# ML estimates for materials that may not exist (not first-principles results)

[ML-r²SCAN] C5Fe6 [C2/m, #12]: rms Fermi velocity = 2.4 ×10⁵ m/s
[ML-r²SCAN] Ca2InPt2Sn3 [Cm, #8]: rms Fermi velocity = 7.1 ×10⁵ m/s
[ML-r²SCAN] La6O12Sn [R-3, #148]: rms Fermi velocity = 0.76 ×10⁵ m/s
[ML-r²SCAN] Ag5YZn7 [Imm2, #44]: rms Fermi velocity = 6.1 ×10⁵ m/s
[ML-r²SCAN] ScCu2 [P63/mmc]: rms Fermi velocity = 3.7 ×10⁵ m/s
[ML-r²SCAN] Ag4IrPt4 [I4/mmm]: rms Fermi velocity = 4.7 ×10⁵ m/s
[ML-r²SCAN] Nb12PtSn3 [Pmmm]: rms Fermi velocity = 1.7 ×10⁵ m/s
[ML-r²SCAN] Ir6PdZr [P4/mmm, #123]: rms Fermi velocity = 4.2 ×10⁵ m/s
[ML-r²SCAN] Ru3Ti [P-6m2, #187]: rms Fermi velocity = 4.6 ×10⁵ m/s
[ML-r²SCAN] CoNiPdS4 [Imma, #74]: rms Fermi velocity = 3.5 ×10⁵ m/s
[ML-r²SCAN] La6OPa2 [P21/c, #14]: rms Fermi velocity = 1.9 ×10⁵ m/s
[ML-r²SCAN] Mo2Ni3Pd3Pt3Sc10 [C2/m, #12]: rms Fermi velocity = 3.3 ×10⁵ m/s
[ML-r²SCAN] Pu2ZrW [Cm]: rms Fermi velocity = 1.7 ×10⁵ m/s
[ML-r²SCAN] PrIr2Sb2 [P4/nmm]: rms Fermi velocity = 4.8 ×10⁵ m/s
[ML-r²SCAN] LaAgRhSi2 [P4/nmm]: rms Fermi velocity = 6.0 ×10⁵ m/s
[ML-r²SCAN] Au5CuGe [P4/mmm, #123]: rms Fermi velocity = 10 ×10⁵ m/s